According to ML-r2SCAN shifted to the HSE06 gap, ScCuO2 in P-4m2 has an index of refraction n for 589 nm light of 2.20.